Estimates, from a fitted model

# ML-estimated thermal conductivity [W/(m K)]; ML-estimated highest zone-centre phonon frequency [cm⁻¹]; ML-estimated bulk modulus K [GPa]; ML-estimated enthalpy of formation [eV/atom]
MgBiTe: 1.46 230 31.8 -0.55
Ca₅Pd₃: 45.2 200 44.7 -0.59
CoSi6Pt: 15.8 440 145 -0.27
InCl₃: 1.69 310 13.4 -1.40
B₆V₅Te: 33.6 800 213 -0.73
FeP3N6: 13.1 1300 163 -0.49
HBr₀.₈Cl₀.₂: 1.22 2100 6.8 -0.41
K₂Zn₃O₄: 3.95 610 75 -1.72
SrFPbAsSe3: 0.56 330 31.9 -1.30
AlSi2HPd2S8: 2.44 1200 25.8 -0.73
Ag₂Cd₇As₄I₆ (#205): 0.53 220 32.2 -0.40
Gd₂SiO₅: 2.73 990 116 -3.66
AsOSbSr4: 1.11 320 47.9 -1.75
Na3VTe4: 0.71 290 15.4 -0.68
RbBaF₃: 1.89 290 38.0 -3.64
LiMg₄P₃: 5.5 370 54 -0.86
In₁.₃₇₆Al₀.₃₄₄As₀.₂₆S₃: 0.89 460 39.5 -0.74
In₀.₂₄Al₀.₇₆P: 17.8 450 83 -0.66
LaMg3O4: 28.7 520 139 -3.08
La₃AlO₆: 2.98 720 125 -3.72
S₀.₀₈Te₀.₉₂: 1.19 220 19.9 0.00
IrF4: 3.33 680 31.6 -1.48
Si0.9Ge0.1C: 125 900 216 -0.33
AgGdTeO: 1.38 410 70 -1.94
ZnSiAsP: 11.7 470 86 -0.34
GaPAu: 4.65 370 87 -0.27
SrMgZn₂Cd₂As₄: 1.57 250 56 -0.58
Nd₃Al₅O₁₂: 8.3 860 177 -3.62
CuTeSBr₂ (#63): 1.00 340 25.5 -0.31
Eu₃CdNi₆SnP₈: 6.4 390 98 -0.80
Ti(TeO₄)₂: 5.8 900 99 -1.63
Y₃ZrBi₅: 10.5 180 67 -0.86